According to ML-r2SCAN+rVV10 and HSE06, orthorhombic Ag1 Cs1 Se3 U1 (Cmcm, no. 63) has a static dielectric constant κ of 11.4.

According to ML-r2SCAN+U+rVV10, monoclinic C1 Cl2 F2 In2 (C2/m, no. 12) has a hole eff. mass of 1.22 mₑ.

According to ML-HSE06, monoclinic As6 Ba3 Ce2 U1 (C2/m, no. 12) has a predicted electronic band gap of 0.56 eV.

At the ML-r2SCAN+rVV10 with HSE06 band edges level, the TiAl(101)/fluorite-type CeO<sub>2</sub>(110) interface shows a Schottky barrier height for electrons of 0.54 eV.

According to ML-r2SCAN, orthorhombic Os1 Sn4 Ta1 (Immm, no. 71) has a rigidity modulus of 58 GPa.

According to ML-r2SCAN, orthorhombic In5 Ni2 W1 (Immm, no. 71) has an intrinsic resistivity at 300 K of 28.5 micro-ohm cm.

According to an ML model of a learned potential, amorphous Si64Ta29Y7 oxynitride with 31% N has a density (d) of 4.42 g cm⁻³.

According to ML-r2SCAN, orthorhombic Al1 Ga5 Sc6 (Immm, no. 71) has an enthalpy of formation of -0.60 eV atom⁻¹.

At the ML-HSE06+SOC level, the interface of AlSb with In<sub>0.875</sub>Al<sub>0.125</sub>As<sub>0.875</sub>Sb<sub>0.125</sub> on a (001) In<sub>0.54</sub>Al<sub>0.46</sub>As substrate (remark: this method failed a lab check) shows a CBM of the second layer relative to the first layer of -0.88 eV.

According to ML-r2SCAN, the rhombohedral Ca1 O3 Pt1(10-11) surface (R-3, no. 148) has a γ<sub>surf</sub> of 1.39 J/m2.

At the ML-r2SCAN with HSE06's shift level, amorphous B55Ti26C19 oxide (remark: a learned potential made the glass; this method failed a lab check) shows a predicted Tauc band gap of 4.53 eV.

According to ML-r2SCAN, a WNi/a-HfO<sub>2</sub> stack (remark: a learned potential made the glass; this method failed a lab check) has a metal gate effective work function of 4.13 eV.

At the ML-r2SCAN with hybrid band edges level, amorphous B1O1.29N0.14 on 4H-SiC (remark: a learned potential made the glass; this method failed a lab check) shows an electron tunneling barrier of 3.60 eV.

According to ML-r2SCAN+rVV10, amorphous Ti<sub>0.87</sub>Mg<sub>0.13</sub>O<sub>1.87</sub> (remark: a learned potential made the glass) has a mass per unit volume of 3.86 g cm⁻³.

At the ML-r2SCAN with hybrid band edges level, the a-AlGaO<sub>3</sub>–SiGe interface (remark: a learned potential made the glass; this method failed a lab check) shows an electron tunneling barrier of 0.64 eV.

At the ML-r2SCAN level, Hf<sub>5</sub>Si<sub>4</sub>Zr<sub>91</sub> glass (remark: a learned potential made the glass) shows a mass per unit volume of 6.81 g cm⁻³.

According to ML-r2SCAN+rVV10, rhombohedral B2 S4 W1 (R-3m, no. 166) has a bulk modulus B of 63 GPa.

At the ML-HSE06 level, orthorhombic Cs1 F6 Pb1 Rb1 Sr1 (Pnnn, no. 48) shows a predicted electronic band gap of 5.86 eV.

At the ML model of a dielectric-dependent hybrid+SOC level, the interface of KTaO<sub>3</sub> with Ca<sub>0.5</sub>Pb<sub>0.5</sub>SnO<sub>3</sub> on a (001) PbHf<sub>0.75</sub>Ti<sub>0.25</sub>O<sub>3</sub> substrate (remark: this method failed a lab check) shows a CBM of the second layer relative to the first layer of 0.18 eV.

At the ML model of the study of adsorption in HSE06 (starting from r2SCAN's structures) level, the (10-2) surface of Na3AlB4O9 (P21/m) shows an E<sub>ads</sub> of CO (HSE06) of -0.29 eV.

According to ML-r2SCAN+rVV10 with HSE06 band edges, 1L-BiOI on an As(0001) electrode (remark: this method failed a lab check) has a Schottky barrier height for electrons of -0.18 eV.

According to ML-r2SCAN, cubic Ag1 Sb1 Sn2 (F-43m, no. 216) has an intraband plasma frequency of 4.96 eV.

According to ML-r2SCAN+rVV10, amorphous In<sub>22</sub>Si<sub>48</sub>Te<sub>30</sub> (remark: a learned potential made the glass) has a mass per unit volume of 4.63 g cm⁻³.

At the ML-r2SCAN level, monoclinic Al3 Ta10 Ti18 Zr3 (Pc, no. 7) shows an intraband plasma frequency of 1.92 eV.

According to ML-HSE06 on a learned potential's paths, N migration by the vacancy mechanism in C6H14ClNO3Zn (P-1) (charge: 2, path: the easiest) has a migration barrier of 1.24 eV.

At the ML-HSE06+SOC level, the interface of Al<sub>0.0625</sub>Ga<sub>0.9375</sub>As<sub>0.5</sub>P<sub>0.0625</sub>Sb<sub>0.4375</sub> with Zn<sub>0.9375</sub>Mg<sub>0.0625</sub>Se on a (001) InP substrate (remark: this method failed a lab check) shows a VBM of the first layer relative to the second layer of 1.16 eV.

At the ML-r2SCAN level, a CoSi/a-HfO<sub>2</sub> stack, with 2 O/nm² at the interface (remark: a learned potential made the glass) shows a work of separation W<sub>sep</sub> without relaxation of 2.51 J/m2.

At the ML-HSE06 level, the point defect Va<sub>O</sub><sup>0</sup> in tetragonal Hf3 O12 Pd4 Ti1 (I4<sub>1</sub>/acd, no. 142) (O-rich regime) shows an E<sub>f</sub> of 3.16 eV.

According to ML-HSE06, rhombohedral O12 Rb2 Ru1 U3 (R-3m, no. 166) has a predicted electronic band gap of 1.99 eV.

At the ML-r2SCAN level, NiGe/AlN(0001) shows an interfacial energy γ of 2.17 J/m2.

According to ML-r2SCAN+rVV10, the orthorhombic Pt1 Se2(011) surface (Pnma, no. 62) (from the bulk band edges) has an ionization potential of 5.43 eV.

At the ML-RPBE level, the monoclinic Sc5 Te6(100) surface (C2/m, no. 12) shows an E<sub>ads</sub> of CH<sub>3</sub> (RPBE) of 0.69 eV.